Estimates, from a fitted model

Table. ML-estimated Debye temperature [K].
LaHo4Ni intermetallic, 164
TmHfVMoPd, 244
Li3Ca2PO6, 598
B2Rh, 593
Ta0.84Zr0.16 intermetallic, 243
Ba2Cu2Ni(HoO)2, 216
cerium ruthenium antimonide (CeRuSb3), 234
cobalt nickel phosphide (CoNi4P2), 427
YAsPd2, 220
Sc4Co2Ga5 intermetallic, 391
S3Se, 168
Ta2As4O15, 366
sodium chromium chloride (Na3CrCl6), 245
terbium cobalt oxide (TbCo4O12), 379
erbium gadolinium carbide (ErGd2C2), 268
BiAu intermetallic, 123
Ba2Fe3As2O2 (I4/mmm), 287
scandium iron germanide (Sc3Fe2Ge7), 363
Ca2Cu0.98Ni0.02O3, 521
Zn(SbS3)2, 234
Na3Ba2SbO6, 362
CoB2F8, 373
PrReCd intermetallic, 184
CsRu2Pb2 intermetallic (I4/mmm), 130
praseodymium ruthenium sulfide (Pr2Ru3S2), 256
CsFe13 intermetallic, 339
CoTeAs, 390
DySbPt, 254
ONb6, 302
Ti2Pt, 341
YGaCu4 intermetallic, 345
Mn1.6Zn0.4SnRh intermetallic, 287